Values estimated by a neural network for real and hypothetical materials:

According to ML-r²SCAN+rVV10 with HSE06 band edges, a cubic RuAl(110) contact to trigonal BaSb₂O₆(101̄1) (remark: this method failed a lab check) has an n-type Schottky barrier height of 0.75 eV. According to ML-r²SCAN+rVV10 with HSE06 band edges, a hexagonal YCu₅(0001) contact to pyrochlore Gd₂Sn₂O₇(110) (remark: this method failed a lab check; 4f levels left out) has an n-type Schottky barrier height of 1.02 eV. According to ML-r²SCAN+rVV10 with HSE06 band edges, I4/mcm Mo5Si3(100) on P42/mnm Bi2MgO6(100) (remark: this method failed a lab check) has an n-type Schottky barrier height of -1.05 eV. At the ML-r²SCAN+rVV10 with HSE06 band edges level, a cubic ZrIr₃(100) contact to rhombohedral Bi₂GeTe₄(0001) (remark: this method failed a lab check) shows an n-type Schottky barrier height of -0.25 eV. According to ML-r²SCAN+rVV10 with HSE06 band edges, Immm Ti3B4(001) on Pmn21 Cu2CdSiS4(010) (remark: this method failed a lab check) has an n-type Schottky barrier height of 0.95 eV. According to ML-r²SCAN+rVV10 with HSE06 band edges, Pm-3m LiTl(110) on Pnma LaCrO3(001) (remark: this method failed a lab check) has an n-type Schottky barrier height of 1.70 eV. At the ML-r²SCAN+rVV10 with HSE06 band edges level, a trigonal Sc₂C(011̄1) contact to cubic BP(110), fit 2 (remark: this method failed a lab check) shows an n-type Schottky barrier height of 1.10 eV. According to ML-r²SCAN+rVV10 with HSE06 band edges, a rock-salt HoAs(100) contact to rhombohedral BiI₃(0001) (remark: this method failed a lab check; 4f levels left out) has an n-type Schottky barrier height of -0.34 eV.